formula & space group & case & theory & remark & result \\
\hline
silicon hafnium zinc oxynitride glass (Si0.92Hf0.04Zn0.04O1.193N0.511) & - & - & ML-r2SCAN with HSE06's shift & a learned potential made the glass; this method failed a lab check & predicted Tauc bandgap E_g 4.90 eV \\
MoAs2S & P-1, no. 2 & - & ML-DFT (r2SCAN) & - & predicted band gap 0.00 eV \\
NaBaP & P-62m, no. 189 & T = 300 K & ML-r2SCAN+rVV10 & - & lattice thermal conductivity without isotope scattering 2.31 W m-1 K-1 \\
Te0.55S0.32Sb0.08Se0.05 glass & - & - & an ML model of a learned potential & - & density (d) 4.91 g/cc \\
TiN(001) bonded to HfGeO4(112) (scheelite type) & - & - & ML-r2SCAN+rVV10 with HSE06 band edges & - & barrier height Φ_Bn 2.24 eV \\
Cu(111) [Fm-3m] on a BaSnO3(110) [Pm-3m] substrate & - & - & ML-r2SCAN+rVV10 & this method failed a lab check & interfacial work of separation 1.47 J m-2 \\
amorphous Si0.6Ge0.4O1.6 on GaN & - & - & ML-r2SCAN with hybrid band edges & a learned potential made the glass; this method failed a lab check & band offset CBM(Si0.6Ge0.4O1.6) − CBM(GaN) 2.58 eV \\
Ca2Ag(PO4)2 & P-1, no. 2 & S_{P} center & ML-hybrid DFT (HSE06) & further charges may be stable & donor level (+1/0) above E_v 1.91 eV \\
TlHoSe2 & P2_1/c, no. 14 & - & ML-r2SCAN and r2SCAN+rVV10 & - & electronic part of the relative permittivity (ε_el) 7.84 \\
La0.42Bi0.2Ti0.19Pb0.19Ox glass & - & - & ML-DFT (r2SCAN) & a learned potential made the glass & ε(0) 22.8 \\
K4PbO4 & P-1, no. 2 & K_{i} center, defect formation energy minimized over growth conditions & ML-r2SCAN with HSE06 band edges & further charges may be stable & ΔH_f (E_F = E_VBM + E_g/2) 0.02 eV \\
Sr5MgSe6 & C2/m & - & ML-DFT (r2SCAN) & - & modulus of rigidity 29.2 GPa \\
SrP(10-10) [P-62m] on a CdSe(100) [F-43m] substrate & - & - & ML-r2SCAN+rVV10 & this method failed a lab check & interfacial work of separation 1.31 J m-2 \\
PdSiTe4 & Cmc2_1, no. 36 & - & ML-r2SCAN+rVV10 & - & predicted band gap 0.00 eV \\
AlAsSb (Sb content 12.5%)/GaPSb (Sb content 75%) (substrate: InP(001)) & - & - & ML-HSE06 with spin–orbit coupling & this method failed a lab check & band offset VBM(AlAs0.875Sb0.125) − VBM(GaP0.25Sb0.75) -0.83 eV \\
La0.33Ti0.27Si0.25Hf0.15Ox glass & - & - & ML-r2SCAN+rVV10 & a learned potential made the glass & tensile modulus 92 GPa \\